Machine-learning estimates, not calculations

1. Re(0001) on ZnGa2O4(001) (spinel structure): surrogate r2SCAN+rVV10 (remark: this method failed a lab check: a work of adhesion's change between two substrates) work of separation 1.4 J/m²
2. cubic cobalt monosilicide (110)/monoclinic hafnium oxide (111̄) junction: surrogate r2SCAN+rVV10 (remark: this method failed a lab check: work of separation) work of separation 1 J/m²
3. R-3m B6As(0001) on R-3 CrBr3(0001): surrogate r2SCAN+rVV10 work of separation 0.3 J/m²
4. orthorhombic copper germanium telluride (010)/tetragonal Nb₅Te₄(100) junction: surrogate r2SCAN+rVV10 work of separation 0.4 J/m²
5. yttrium(0001) bonded to ruthenium diboride-type ruthenium diboride (210): surrogate r2SCAN+rVV10 (remark: this method has passed no lab check, and failed one on pairs that react) work of separation 3.6 J/m²
6. Fm-3m Pd(111) on Ibam SiS2(100): surrogate r2SCAN+rVV10 (remark: this method failed a lab check: work of separation) work of separation 1.3 J/m²
7. P63/mmc Ti2AlN(10-10) on Cmcm BaPd(010): surrogate r2SCAN+rVV10 work of separation 1.2 J/m²
8. Fm-3m Cu(110) on I-43m Li3NbO4(110): surrogate r2SCAN+rVV10 (remark: this method failed a lab check: work of separation) work of separation 0.9 J/m²
9. hexagonal magnesium(101̄0)/tetragonal calcium hydride iodide (001) junction: surrogate r2SCAN+rVV10 (remark: this method failed a lab check: work of separation) work of separation 0.2 J/m²
10. tetragonal Ba₂Nb₅O₉(001)/cubic sodium bromide (100) junction: surrogate r2SCAN+rVV10 (remark: this method failed a lab check: work of separation) work of separation 1 J/m²
11. cubic lanthanum monotelluride (100)/hexagonal LaZn₅(0001) junction: surrogate r2SCAN+rVV10 work of separation 1.5 J/m²
12. Pnma NiGe(001) on Fm-3m Pt(110): surrogate r2SCAN+rVV10 work of separation 3.9 J/m²
13. cubic LaRh₂(110)/cubic ScPtSb(110) junction: surrogate r2SCAN+rVV10 (remark: this method failed a lab check: work of separation) work of separation 2.5 J/m²
14. L12 VIr₃(111)/hexagonal Mo₂GaC(0001) junction: surrogate r2SCAN+rVV10 work of separation 5.9 J/m²
15. tetragonal TiGa₃(112)/cubic sodium fluoride (100) junction: surrogate r2SCAN+rVV10 (remark: this method failed a lab check: work of separation) work of separation 0.4 J/m²
16. tetragonal pentaniobium trisilicide (100)/tetragonal diiron boride (101) junction: surrogate r2SCAN+rVV10 work of separation 4.2 J/m²